orthorhombic YAg₅Ga₇ (Imm2), (010) surface plane; ML-RPBE; ΔE_ads(CH₃) at the RPBE level: 0.8 eV
trigonal Y₇Ti₁₄Al₅Fe₂ (P3̄1m), (101̄0) surface plane; ML-RPBE; ΔE_ads(CH₃) at the RPBE level: -0.1 eV
orthorhombic Ta₄Ge (Pnnm), (120) surface plane; an ML model of the study of adsorption in HSE06+D4 (starting from r²SCAN+rVV10's structures); ΔE_O* (HSE06+D4): -2.9 eV
trigonal Pt₂IrTe₆ (P3̄1m), (0001) surface plane; ML-RPBE; H adsorption energy (RPBE): 0.4 eV
Sc5BeSb3 (P63/mcm), (21-30) surface; ML-RPBE; N adsorption energy (RPBE): -2.2 eV
rhombohedral K₄MgU₃N₈ (R3̄m), (0001) surface plane; an ML model of the study of adsorption in HSE06 (starting from r²SCAN+rVV10's structures); HSE06 adsorption energy of O: 0.9 eV
orthorhombic LuGaO₃ (Pnma), (121) surface plane; an ML model of the study of adsorption in HSE06+D4 (starting from r²SCAN's structures); ΔE_F* (HSE06+D4): 0.3 eV
tetragonal BaGd₂As₂ (I4/mmm), (001) surface plane; ML-RPBE; O adsorption energy (RPBE): -2.1 eV